Output of a DFT surrogate (not first-principles results).

formula & space group & functional & shear modulus [GPa] \\
\hline
Fe$_{2}$Co$_{3}$Cu$_{6}$Si & P3m1 & ML-r2SCAN & 63 \\
ZnGaCN3 & Cc & ML-r²SCAN+rVV10 & 54 \\
V$_{2}$FeSi$_{6}$ & Fddd & ML-r2SCAN & 154 \\
AgLaLuBiO$_{6}$ & P2$_{1}$ & ML-r2SCAN & 48 \\
Ti$_{4}$PtGa$_{3}$ & R-3m & ML-r2SCAN & 51 \\
DyHfN2 & R-3m & ML-r²SCAN+rVV10 & 173 \\
Tm$_{2}$Th$_{3}$W$_{6}$N$_{18}$ & C2/c & ML-r2SCAN & 52 \\
NbMn$_{2}$Sb$_{5}$ & P4/mmm & ML-r2SCAN & 41 \\
NiGa$_{2}$S$_{4}$ & P-3m1 & ML-r²SCAN+rVV10 & 27 \\
Li$_{3}$Cr$_{2}$Ge & P-3m1 & ML-r2SCAN & 42 \\
LaNb$_{4}$Ag$_{5}$ & P4/mmm & ML-r2SCAN & 34 \\
MgCuRhF11 & Imma & ML-r²SCAN+rVV10 & 19 \\
La$_{2}$TeS$_{2}$ & P-1 & ML-r²SCAN+rVV10 & 22 \\
RuAu$_{5}$Zn$_{6}$ & Cmmm & ML-r2SCAN & 34 \\
Au$_{2}$SbAsTe$_{2}$ & Cc & ML-r²SCAN+rVV10 & 20 \\
NaFe$_{9}$Nb$_{4}$ThS$_{25}$ & P3 & ML-r2SCAN & 19 \\
LuInN$_{2}$ & P3m1 & ML-r2SCAN & 62 \\
V$_{4}$NiPt$_{5}$ & P4/mmm & ML-r2SCAN & 129 \\
Sr$_{2}$PbSnO$_{4}$ & P3$_{1}$21 & ML-r2SCAN & 27 \\
La$_{4}$IrAg & F-43m & ML-r2SCAN & 15 \\
Ba3SrNi2P4 & Imm2 & ML-r2SCAN & 27 \\
CuHfZr3Te3O16 & P1 & ML-r2SCAN & 49 \\
CoOBr & Pmmn & ML-r²SCAN+U+rVV10 & 31 \\
Na$_{9}$Mg$_{3}$Mo$_{4}$As$_{6}$ & P2/c & ML-r2SCAN & 15 \\